Estimates, from a fitted model

Columns: ML-estimated forbidden gap [eV]; ML-estimated total thermal conductivity [W/(m K)]; ML-estimated Debye temperature Θ_D [K]
Bi1 Cl6 K1 Rb2 = 3.28 0.51 160
Si0.99Ge0.01NiS = 0.74 7.3 510
Tl0.8In0.47Sn0.53Se2 = 1.33 0.434 150
Ga2CuSe1.05Te2.45 = 1.19 2.77 230
Ga2 P4 Sr3 = 1.61 2.23 310
Cs2 Dy1 K3 Te4 = 2.55 0.62 120
BaBe2As2 (P-3m1) = 1.03 4.93 350
La3Si2BrO8 = 5.96 2.43 400
Sr2Nb0.4Sb1.6Se3O2 = 1.41 0.77 220
Ba2 Te4 Ti1 = 0.57 0.57 150
Cl5 Cu2 Na1 = 2.23 1.16 190
BP0.3N0.7 = 3.17 81 1300
Ge0.14Pb0.86S = 1.16 0.64 180
Cs3FeC6N6 = 3.83 1.45 210
Cd3 Cl8 Rb2 = 4.87 0.76 170
Ho2 O2 Se5 Ti2 = 0.41 1.14 240